Properties predicted by machine learning (not first-principles results)

Calculations on C on As's site in Sr3As4 in Fdd2 with ML-r²SCAN+rVV10 with HSE06 band edges (remark: further charges may be stable) yield an acceptor ionization energy (0/−1) of 0.98 eV. Calculations on In(101) on KCl(001) with ML-r²SCAN+rVV10 with HSE06 band edges yield an electron Schottky barrier of 2.68 eV. With ML-DFT-r2SCAN, we obtain for an orthorhombic AgO7Se2Ta(100) slab in Cmcm (from the bulk band edges) an ionization potential (IP) of 5.08 eV. Calculations on the BaxSr1−xZrO3 (x = 0.5)–Ba0.5Sr0.5Sn0.25Ti0.75O3 heterointerface, (001) orientation, at the in-plane lattice constant of BaZr0.5Sn0.5O3 with an ML model of a dielectric-dependent hybrid + SOC (remark: this method failed a lab check) yield a valence band lineup (Ba0.5Sr0.5ZrO3 measured from Ba0.5Sr0.5Sn0.25Ti0.75O3) of -0.62 eV. Calculations on a cubic Ir(110)/rhombohedral Ca2AsI(0001) Schottky contact with ML-r²SCAN+rVV10 with HSE06 band edges (remark: this method failed a lab check) yield an electron Schottky barrier of 1.42 eV. Calculations on Pt(001) on Ta-ended TaN(0001) (ε-TaN structure) with ML-r²SCAN+rVV10 (remark: this method failed a lab check) yield a work of interfacial separation per unit area of 6.50 J m⁻². With ML-r²SCAN with HSE06 band edges, we obtain for Ca on 3C-SiC(001) (remark: this method failed a lab check) an electron Schottky barrier of 0.53 eV. With ML-DFT-r2SCAN, we obtain for Co0.72Cr0.07B0.21 amorphous alloy (remark: a learned potential made the glass) a dens. of 8.16 g cm⁻³. Calculations on Sc7Al8SeP16 in P1 with ML-HSEsol yield an estimated VBM–CBM gap of 0.08 eV. Calculations on rhombohedral B12Ce2Ni15Tm4 in R3m with ML-DFT-r2SCAN yield an E_form of -0.56 eV per atom. Calculations on the β-(InxGa1−x)2O3 (x = 0.125)–β-(AlxGa1−x)2O3 (x = 0.625) heterointerface, (−201) orientation, at the in-plane lattice constant of β-In0.25Ga1.75O3 with an ML model of a dielectric-dependent hybrid + SOC (remark: this method failed a lab check) yield a valence band lineup (β-In0.25Ga1.75O3 measured from β-Al1.25Ga0.75O3) of 0.31 eV. Calculations on the β-Al0.5In0.25Ga1.25O3–β-AlxIn1−xGaO3 (x = 0.75) heterointerface, (−201) orientation, at the in-plane lattice constant of β-Al1.5In0.5O3 with an ML model of a dielectric-dependent hybrid + SOC (remark: this method failed a lab check) yield a conduction band lineup (β-Al0.75In0.25GaO3 measured from β-Al0.5In0.25Ga1.25O3) of 0.25 eV.